Surrogate-model predictions for possibly hypothetical materials (not simulated directly).

formula & symmetry & functional & single-crystal elastic constant C44 [GPa] \\
\hline
Mg$_3$Ag$_4$Sn$_2$ & C2/m, #12 & ML-r2SCAN meta-GGA & 22 \\
SrLa$_3$Ga$_8$ & Pmmm, #47 & ML-r2SCAN meta-GGA & 45 \\
Ba$_6$Zn$_2$O & P2$_1$/c, #14 & ML-r2SCAN+rVV10 & 8 \\
Sr$_2$Rh$_4$P$_3$ & Pmm2, #25 & ML-r2SCAN meta-GGA & 58 \\